Estimates for ideal, clean interfaces

[estimated r2SCAN+rVV10] I4/mmm SrGa4(103) on P63/mmc Ti3SiC2(0001): work of separation W_sep = 3.09 J/m²
[estimated r2SCAN+rVV10] Rh2S3(100) [Pbcn] grown on BaO2(001) [I4/mmm]: work of separation W_sep = 0.55 J/m²
[estimated r2SCAN+rVV10] V3Ge(110) [Pm-3n] grown on Mo3Ga(100) [Pm-3n]: work of separation W_sep = 5.4 J/m²
[estimated r2SCAN+rVV10] Pnma IrSi(011) on P4/mmm TiAlN2(001) [rock salt (100)]: work of separation W_sep = 2.55 J/m²
[estimated r2SCAN+rVV10] Cu(100) [Fm-3m] grown on Cs2TeBr6(111) [Fm-3m] (remark: this method failed a lab check: work of separation): work of separation W_sep = 0.76 J/m²
[estimated r2SCAN+rVV10] ZrGeTe4(010) [Cmc21] grown on GaP(110) [F-43m]: work of separation W_sep = 0.36 J/m²
[estimated r2SCAN+rVV10] AlB2(10-11) [P6/mmm] grown on ZrTe3(001) [P21/m]: work of separation W_sep = 0.6 J/m²
[estimated r2SCAN+rVV10] Fm-3m Ni(110) on I4/mcm W5Si3(100): work of separation W_sep = 3.73 J/m²